Machine-learning estimates for real and hypothetical materials

According to ML-DFT-r2SCAN, the (311) facet of Ca₅Si₂N₆ (C2/c) has an IP of 2.79 eV.

At the ML-DFT-r2SCAN level, the (021) facet of TaAg₂₄Sb₇Te₁₆S₁₆ (Cm) shows an IP of 5.28 eV.

According to ML-DFT-r2SCAN, the (101) surface of As2TeS2 (C2/c) has an IP of 5.49 eV.

According to ML-r²SCAN+rVV10, the (103) surface of MgGa2GeN4 (I-42m) has an IP of 5.23 eV.